# Machine-learning estimates for known or invented materials (not first-principles results)

Calculations on the neutral point defect V_O in Lu2Tm2SrGe2O11 (Pnma, No. 62) (O-rich growth conditions) with ML-r²SCAN yield a formation energy of 4.41 eV.
With ML-r²SCAN, we obtain for the neutral point defect V_Nb in NbTiC2 (P4/mmm, No. 123) (Nb-rich growth conditions) a formation energy of 5.68 eV.
Calculations on a neutral Zn vacancy in La2Ni9Zn (P4/mmm) (Zn-rich) with ML-r²SCAN yield a formation energy of 1.75 eV.
Calculations on a neutral O vacancy in C8H20N6O4S2 (P-1) (O-rich) with ML-r²SCAN yield a formation energy of 2.62 eV.